Estimated by a model fitted to DFT

In0.5Ga0.5As, with In and Ga in alternate (001) planes (the real alloy is mostly random), Ti in interstitial configuration in charge state 0 / surrogate r2SCAN / migration energy 0.84 eV
rutile GeO2, Ca in interstitial configuration with charge +2 / estimated r2SCAN / kinetic barrier to long-range diffusion 0.45 eV
Ir, mobile interstitial F, fcc / ML-r2SCAN / migration barrier 0.55 eV
Ga2O3 [C2/m], Pd_int [0], β-phase / estimated r2SCAN / activation energy for migration 0.33 eV